Surrogate-model predictions

crystal, space group, case, theory, remark, result
wurtzite BeO, P63mc, S on O's site next to Zr on Be's site, estimated HSE06, -, E_bind (energy released on pairing) for (S_{O}-Zr_{Be})′′′′ formed from S_{O}′′ + Zr_{Be}′′ 1.23 eV
β-Ga2O3, C2/m, Al on Ga's site next to interstitial Ni, ML-HSE06, -, E_bind (energy released on pairing) for (Al_{Ga}-Ni_{i})^{•} formed from Al_{Ga}^{×} + Ni_{i}^{•} -0.02 eV
rutile TiO2, P42/mnm, Ca on Ti's site next to Na on Ti's site, ML-HSE06, -, E_bind (energy released on pairing) for (Ca_{Ti}-Na_{Ti})′′′′′ formed from Ca_{Ti}′′ + Na_{Ti}′′′ -0.42 eV
alpha-Al2O3, R-3c, C on O's site next to Sn on Al's site, ML-HSE06, -, E_bind (energy released on pairing) for neutral defects 3.95 eV
C, Fd-3m, vacancy of C next to interstitial Li, estimated HSE06, shallow levels aren't counted, (−/2−) CTL above the VBM 4.87 eV
Si-I, -, manganese–carbon complex (Mn_{i}–C_{i}), estimated HSE06, -, E_bind (energy released on pairing) for neutral defects 2.25 eV
zincite (ZnO), -, sodium–copper complex (Na_{i}–Cu_{Zn}), estimated HSE06, shallow levels aren't counted, (+/0) CTL above the VBM 1.86 eV
wurtzite AlN, -, nitrogen–gallium complex (N_{Al}–Ga_{Al}), surrogate HSE06, shallow levels aren't counted, (2+/+) CTL above the VBM 1.17 eV
cassiterite (SnO2), -, hydrogen–iron complex (H_{i}–Fe_{Sn}), ML-estimated HSE06, -, E_bind (energy released on pairing) for neutral defects 0.23 eV
monoclinic HfO2, -, copper–phosphorus complex (Cu_{i}–P_{O}), estimated HSE06, -, E_bind (energy released on pairing) for (P_{O}-Cu_{i})^{••••••} formed from P_{O}^{••••} + Cu_{i}^{••} -0.52 eV
Si3N4, "P6_3/m, #176", "carbon interstitial migration, β-phase, q = 0", ML-predicted r2SCAN, -, migration barrier 1.1 eV
zinc-blende Si0.5Ge0.5, -, "sodium–arsenic complex (Na_{Ge}–As_{Si}), an ordered alloy", ML-predicted HSE06, shallow levels aren't counted, (−/2−) CTL below the CBM 0 eV
bixbyite In2O3, Ia-3, Ag on In's site next to interstitial F, estimated HSE06, -, E_bind (energy released on pairing) for (Ag_{In}-F_{i})^{•} formed from Ag_{In}^{•} + F_{i}^{×} 0.41 eV
bixbyite Y2O3, -, manganese–lanthanum complex (Mn_{i}–La_{Y}), estimated HSE06, shallow levels aren't counted, (4+/3+) CTL above the VBM 0.77 eV
zinc-blende AlAs, -, hydrogen–phosphorus complex (H_{i}–P_{Al}), ML-predicted HSE06, shallow levels aren't counted, (+/0) CTL above the VBM 1.68 eV
low quartz (SiO2), -, vacancy–tin complex (v_{Si}–Sn_{Si}), ML-predicted HSE06, -, E_bind (energy released on pairing) for neutral defects 1.53 eV
4H-SiC, P63mc, P on Si's site next to interstitial Cl, ML-predicted HSE06, -, E_bind (energy released on pairing) for (P_{Si}-Cl_{i})^{••} formed from P_{Si}^{•} + Cl_{i}^{•} -0.32 eV
GeO2, P3121, "S migration by the interstitial mechanism, α-quartz, charge -2", estimated r2SCAN, -, migration barrier 0.48 eV
HfZrO4, Pc, "Fe on Hf's site next to a vacancy of O, an ordered alloy", surrogate HSE06, shallow levels aren't counted, (3+/2+) CTL below the CBM 5.16 eV
MgO, "Fm-3m, #225", nitrogen–carbon complex (N_{i}–C_{Mg}), estimated HSE06, -, E_bind (energy released on pairing) for (C_{Mg}-N_{i})′′′ formed from C_{Mg}′′ + N_{i}′ 2.08 eV
ZnGaInO4, "P2/m, #10", "nitrogen–barium complex (N_{i}–Ba_{Ga}), an ordered alloy", ML-estimated HSE06, -, E_bind (energy released on pairing) for (Ba_{Ga}-N_{i})′′ formed from Ba_{Ga}′ + N_{i}′ -0.26 eV
diamond-cubic Ge, -, sodium–manganese complex (Na_{i}–Mn_{Ge}), ML-predicted HSE06, shallow levels aren't counted, (+/0) CTL above the VBM 0.27 eV
monoclinic ZrO2, "P2_1/c, #14", sodium–gallium complex (Na_{Zr}–Ga_{Zr}), ML-estimated HSE06, -, E_bind (energy released on pairing) for (Ga_{Zr}-Na_{Zr})′′′′ formed from Ga_{Zr}′ + Na_{Zr}′′′ -0.18 eV
BN, F-43m, Ca on B's site next to In on B's site, estimated HSE06, shallow levels aren't counted, (+/0) CTL above the VBM 0.79 eV
hafnon (HfSiO4), -, hafnium–beryllium complex (Hf_{i}–Be_{Hf}), ML-predicted HSE06, shallow levels aren't counted, (3+/2+) CTL above the VBM 0.34 eV
Si2N2O, Cmc21, W on Si's site next to interstitial K, ML-HSE06, shallow levels aren't counted, (−/2−) CTL above the VBM 6.46 eV
tetragonal SrTiO3, I4/mcm, Cu on Ti's site next to K on Sr's site, ML-predicted HSE06, -, E_bind (energy released on pairing) for neutral defects 0.28 eV
alpha-GaN, -, fluorine–carbon complex (F_{i}–C_{N}), surrogate HSE06, shallow levels aren't counted, (2+/0) CTL above the VBM 0.92 eV
zinc-blende InP, "F-43m, #216", hydrogen–germanium complex (H_{i}–Ge_{In}), estimated HSE06, -, E_bind (energy released on pairing) for (Ge_{In}-H_{i})^{••} formed from Ge_{In}^{•} + H_{i}^{•} -0.19 eV
ZnTe, "F-43m, #216", antimony–sulfur complex (Sb_{Zn}–S_{Te}), ML-HSE06, -, E_bind (energy released on pairing) for EF at the CBM 0.46 eV
2H-MoS2, P63/mmc, Mn on Mo's site next to Re on Mo's site, ML-predicted HSE06, shallow levels aren't counted, (0/−) CTL below the CBM 0.03 eV
Cu2O, Pn-3m, Al on Cu's site next to Mn on Cu's site, ML-HSE06, shallow levels aren't counted, (2+/+) CTL above the VBM 0.98 eV